Estimates for ideal, clean interfaces

formula & theory & remark & result \\
\hline
P63/mmc Ru(0001) on P63/mmc Ti3AlC2(0001) & ML-predicted r²SCAN+rVV10 & - & separation work 5.5 J/m^2 \\
cubic ZrRh₃(100) covered by hexagonal Zn(0001) & ML-predicted r²SCAN+rVV10 & - & separation work 3.8 J/m^2 \\
orthorhombic Ca₂Ge(011) covered by fcc Cu(110) & ML-predicted r²SCAN+rVV10 & this method failed a lab check: work of separation & separation work 2.1 J/m^2 \\
cubic BaSnO₃(100) covered by monoclinic TiO(201̄) & ML-predicted r²SCAN+rVV10 & this method failed a lab check: work of separation & separation work 3.2 J/m^2 \\
cubic Y₂Ti₂O₇(100) covered by tetragonal NbAs(001) & ML-predicted r²SCAN+rVV10 & this method failed a lab check: work of separation & separation work 1.6 J/m^2 \\
hexagonal ScB₂(112̄0) covered by TaN(101̄0) (P6̄2m) & ML-predicted r²SCAN+rVV10 & - & separation work 5.5 J/m^2 \\
CsCl-type TmTl(111) covered by bcc W(100) & ML-predicted r²SCAN+rVV10 & - & separation work 3.2 J/m^2 \\
orthorhombic GeSe(100) covered by tetragonal LaCuOS(102) & ML-predicted r²SCAN+rVV10 & - & separation work 0.7 J/m^2 \\
tetragonal NbAs(101) covered by cubic Mo₃Si(111) & ML-predicted r²SCAN+rVV10 & - & separation work 3.7 J/m^2 \\
cubic Tl₂PtCl₆(110) covered by tetragonal InGaP₂(112) [zincblende (110)] & ML-predicted r²SCAN+rVV10 & - & separation work 0.4 J/m^2 \\
CsCl-type NdZn(100) covered by orthorhombic Pd₇Se₄(010) & ML-predicted r²SCAN+rVV10 & - & separation work 3.3 J/m^2 \\
defect chalcopyrite ZnAl₂Se₄(001) covered by cubic ThN(100) & ML-predicted r²SCAN+rVV10 & this method failed a lab check: work of separation & separation work 1.8 J/m^2 \\
trigonal CaZn₂P₂(101̄1) covered by cubic Si(100) & ML-predicted r²SCAN+rVV10 & - & separation work 1.2 J/m^2 \\
orthorhombic ScAlN₂(010) [wurtzite (10-10)] covered by rhombohedral Zr₃O(101̄1) & ML-predicted r²SCAN+rVV10 & this method failed a lab check: work of separation & separation work 2.2 J/m^2 \\
P6/mmm HfB2(11-20) on Pnma Sr2Sn(001) & ML-predicted r²SCAN+rVV10 & this method failed a lab check: work of separation & separation work 1.9 J/m^2 \\
PbFCl-type BaHCl(001) covered by defect chalcopyrite ZnIn₂Te₄(100) & ML-predicted r²SCAN+rVV10 & - & separation work 0.2 J/m^2 \\
interface between Ni(001) and layered boron nitride-structured BN(0001) & ML-predicted r²SCAN+rVV10 & this method failed its lab check & ideal work of separation (W_sep) 0.5 J/m^2 \\
P63/mmc Co(10-11) on I4/mcm Nb5Ge3(110) & ML-predicted r²SCAN+rVV10 & - & separation work 4.2 J/m^2 \\
cubic PbSe(100) covered by cubic LiZn(100) & ML-predicted r²SCAN+rVV10 & this method failed a lab check: work of separation & separation work 1 J/m^2 \\
hexagonal LaSeF(101̄2) covered by orthorhombic PdGe(101) & ML-predicted r²SCAN+rVV10 & this method failed a lab check: work of separation & separation work 1.2 J/m^2 \\
interface between Nb(110) and W-terminated WC(0001) & ML-predicted r²SCAN+rVV10 & this method has passed no lab check, and failed one on pairs that react & ideal work of separation (W_sep) 5.2 J/m^2 \\
tetragonal NbPd₃(101) covered by tetragonal Ni₂B(110) & ML-predicted r²SCAN+rVV10 & - & separation work 5.2 J/m^2 \\
orthorhombic Mg₂SiO₄(100) covered by CsCl-type SmRh(110) & ML-predicted r²SCAN+rVV10 & this method failed a lab check: work of separation & separation work 1.5 J/m^2 \\
Fm-3m Rh(110) on Cmce KO(111) & ML-predicted r²SCAN+rVV10 & this method failed a lab check: work of separation & separation work 0.6 J/m^2 \\